Output of a DFT surrogate (not first-principles results):

Within ML-r2SCAN, C9H9NKO7PS (space group P-1, no. 2) is found to have a band gap E_g neglecting spin-orbit coupling (r2SCAN) of 2.70 eV.
Within ML-r2SCAN, TiAg4BiF11 (space group P1) is found to have a band gap E_g neglecting spin-orbit coupling (r2SCAN) of 2.61 eV.
Within ML-r2SCAN, Br4 H3 I6 Sr2 Y3 (space group Pma2, no. 28) is found to have a band gap E_g neglecting spin-orbit coupling (r2SCAN) of 3.33 eV.
Within ML-r2SCAN, the calcium bismuth aluminum telluride CaBiAlTe4 (space group I-4, no. 82) is found to have a band gap E_g neglecting spin-orbit coupling (r2SCAN) of 1.66 eV.
the cesium thallium cerium sulfide Cs3TlCe2S6 (space group C2/m, no. 12) was studied in ML-r2SCAN, where its band gap E_g neglecting spin-orbit coupling (r2SCAN) equals 0.59 eV.
Ir2 Mg1 O16 Ru2 Sr6 (space group Cm, no. 8) was studied in ML-r2SCAN, where its band gap E_g neglecting spin-orbit coupling (r2SCAN) equals 0.28 eV.
the nickel lutetium molybdenum oxide Ni3Lu2MoO9 (space group P-3m1, no. 164) was studied in ML-r2SCAN, where its band gap E_g neglecting spin-orbit coupling (r2SCAN) equals 1.12 eV.
Al1 B13 H15 N2 (space group P1, no. 1) was studied in ML-r2SCAN, where its band gap E_g neglecting spin-orbit coupling (r2SCAN) equals 1.75 eV.
Within ML-r2SCAN, the strontium zinc oxide SrZnO2 (space group P-4m2, no. 115) is found to have a band gap E_g neglecting spin-orbit coupling (r2SCAN) of 1.99 eV.
C14H15Bi5O4 (space group P-1, no. 2) was studied in ML-r2SCAN, where its band gap E_g neglecting spin-orbit coupling (r2SCAN) equals 2.57 eV.
Ag3 F8 Sb1 (space group C222, no. 21) was studied in ML-r2SCAN, where its band gap E_g neglecting spin-orbit coupling (r2SCAN) equals 1.40 eV.
Within ML-r2SCAN, RbCaNpO5 (space group C2/c) is found to have a band gap E_g neglecting spin-orbit coupling (r2SCAN) of 1.24 eV.